Machine-learning estimates for possibly hypothetical materials.

amorphous Fe66Co20Zr14 by ML-r2SCAN meta-GGA (remark: a learned potential made the glass) -> formation energy 0.0 eV atom⁻¹
amorphous S56Ta36Si8 oxide by ML-r2SCAN meta-GGA (remark: a learned potential made the glass) -> formation energy -2.4 eV atom⁻¹
amorphous lanthanum aluminum oxynitride (Al/(La+Al) = 0.27, N/(N+O) = 0.37) by ML-r²SCAN with HSE06's shift (remark: a learned potential made the glass; this method failed a lab check) -> predicted Tauc gap energy E$_T$ 3.1 eV
1L-PtSe$_2$/Sb(0001) interface by ML-r²SCAN+rVV10 with HSE06 band edges (remark: this method failed a lab check) -> Schottky barrier Φ$_n$ 0.4 eV